formula  symmetry  system  theory  remark  result
(1 0 4)-oriented SrBe2Sb2 surface  No. 139  -  ML-r2SCAN+rVV10  -  E_surf 0.5 J/m^2
(1 0 0)-oriented ZnCd4Se5 surface  No. 5  -  ML-r2SCAN+rVV10  -  valence band maximum below the vacuum level 6.0 eV
Cr impurity in Ag at T = 650 K  -  -  ML-DFT (r2SCAN)  -  GB segregation free energy 0.0 eV
(1 1 1)-oriented Co4Be3Si surface  No. 229  -  ML-DFT (r2SCAN)  -  E_surf 3.0 J/m^2
PtGe2 on Ge(110)  -  -  ML-r2SCAN with HSE06 band edges  this method failed a lab check  E_c − E_F at the interface 0.7 eV
Sc3IrO6  R-3  interstitial Si  an ML model of the study of a defect (r2SCAN, against HSE06's band edges)  further charges may be stable  ΔH_f of the defect at E_F = E_VBM + E_g/2 in its most favorable growth limit 6.6 eV
Hg0.25Zn0.6875Cd0.0625S0.5Se0.5/ZnSe0.625Te0.375 on InAs0.5625P0.4375(001)  -  -  ML-HSE06 + spin-orbit coupling  this method failed a lab check  electron barrier from the first layer into the second layer 0.7 eV
Ti2Sn2Nb2N3  No. 164  -  ML-PBEsol + spin-orbit coupling  -  room-temperature resistivity 31 μΩ cm
P42/mnm MoO2(100) on Pnma LaCrO3(100)  -  -  ML-r2SCAN+rVV10  this method failed a lab check  interfacial work of separation 2.2 J/m^2
K6Ge7Pd19  Pmn21  -  ML-DFT (r2SCAN)  -  plasma energy ħω_p 2.2 eV
CaMg2N2(0001) deposited on SrP(10-10)  -  -  ML-r2SCAN+rVV10  this method failed a lab check  interfacial work of separation 0.9 J/m^2
Na2HfMg26GeO30  No. 85  -  ML-r2SCAN+rVV10  -  estimated band gap 2.6 eV
AgIn5Se8  No. 38  -  ML-r2SCAN+rVV10  -  bulk modulus K 35 GPa
Sr2NiPt3  No. 28  -  ML-DFT (r2SCAN)  -  bulk modulus K 102 GPa
K2S3(010) covered by TaNi3(010)  -  -  ML-r2SCAN+rVV10 with HSE06 band edges  this method failed a lab check  E_c − E_F at the interface 0.7 eV
HfZr4Nb5Zn7Ga4  No. 143  -  ML-DFT (r2SCAN)  -  room-temperature resistivity 75 μΩ cm
Pn-3m Cu2O(110) on I-4 Cu2ZnSnS4(100)  -  -  ML-r2SCAN+rVV10 with HSE06 band edges  -  hole barrier from the film into the substrate 0.0 eV
MgGe5Zn6  No. 71  -  ML-DFT (r2SCAN)  -  estimated band gap 0.0 eV
Ho3Co6Sb3Ir5  No. 62  Ho–Ir antisite pair, charge: 0  ML-DFT (r2SCAN)  -  swap energy ΔE_swap for two nearby atoms 2.5 eV
RbCl(100) covered by TiTe2(0001)  -  -  ML-r2SCAN+rVV10 with HSE06 band edges  this method failed a lab check  E_c − E_F at the interface 4.1 eV
SrCd2S3  No. 44  -  ML-r2SCANh  -  estimated band gap 2.6 eV
(0 0 1)-oriented Mn2Al3Si10As2P3 surface  No. 2  -  ML-DFT (r2SCAN)  -  valence band maximum below the vacuum level 5.0 eV
BaRh3Ga2  P6/mmm  -  ML-DFT (r2SCAN)  -  bulk modulus K 128 GPa
Tl2HgTiSe4  No. 121  -  ML-r2SCANh  without LO-TO splitting  highest optical phonon frequency at Γ 335 1/cm